Estimates, from a fitted model

# ML-estimated enthalpy of formation [eV per atom]; ML-estimated compression modulus [GPa]; ML-estimated melting point T_m [K]; ML-estimated room-temperature thermal conductivity [W/m·K]
LiSrN, -0.60 60 1300 3.4
Mg0.94Mn0.06, 0.02 40.5 820 38
ZrB, -0.84 175 2500 41
Sc2Pt2O5, -2.32 209 1900 9
Ho2ZnO4, -3.31 137 2200 4.7
Nd0.9Pr0.1CrGe3, -0.51 87 1300 2.4
LiGdMgWO6, -2.90 129 1700 2.7
Pnna RbSbO3, -1.84 69 1600 3.5